Compound; Space group; Case; Theory; Migration barrier [eV]
FeAl3; I4/mmm; Al migration by the vacancy mechanism, path: the easiest; ML-r2SCAN on a learned potential's paths; 0.44
Lu3YO6; R-3, No. 148; interstitial Lu diffusion, ion charge: 3, path: the easiest; ML-HSE06 on a learned potential's paths; 1.59